Estimates, from a fitted model

# ML-estimated elastic modulus [GPa]; ML-estimated thermal conductivity λ [W m⁻¹ K⁻¹]; ML-estimated formation enthalpy [eV/atom]
cubic HfZrBi (F-43m), 115 9.7 -0.50
orthorhombic AsCaI2 (Pnma), 27.3 0.90 -1.3
Ba2Nd6Zr8O27, 212 1.57 -3.8
ScTa4N5, 449 34.0 -1.5
Yb3NbO7, 197 1.59 -3.5
Sc3Te4, 75 3.99 -1.4
Fm-3m Cu16P7Pd6, 112 16.4 -0.26
Al2Ti2O7, 218 4.48 -3.3
Ta7Cr0.12Fe5.88, 263 7.4 -0.14
hexagonal Yb2Fe (P63/mmc), 36.2 3.22 -0.01
Zn1.1Cu0.9, 118 138 -0.12
cubic KTbSe2 (Fm-3m), 60 2.73 -2.0
Nb1.44Si2.56, 360 24.9 -0.57
YbAl0.2Ni4.8, 182 32.6 -0.29
Ti3Si0.9Ge0.1C2, 335 36.5 -0.9
NdFe4Ge2, 141 5.9 -0.36
hexagonal MoGa2 (P6/mmm), 189 14.6 -0.16
Ti0.9372Cu2.1868Al0.804Ge0.072, 165 14.6 -0.28
Fe3.86Co0.14N, 128 10.0 -0.04
Sr5Pt2S9, 66 1.43 -1.6
Pb3Y7, 81 1.33 -0.58
Mn3NSi, 233 7.7 -0.44
LiN, 91 26.5 -0.33
CsP2S8W, 22.1 1.46 -0.62
P4Au9, 60 23.7 -0.01
Zr2Fe0.34Ni0.66, 77 8.0 -0.31
Si2SnC, 159 31.5 0.16
Sr2Zr2GeO8, 154 1.85 -3.3
Ca8Ga18.5Ta10Ge17.5, 139 8.6 -0.41
cubic HfPdSb (F-43m), 104 5.5 -0.76
Mo0.4Fe0.6, 268 10.6 0.01
NdO3, 116 2.44 -2.4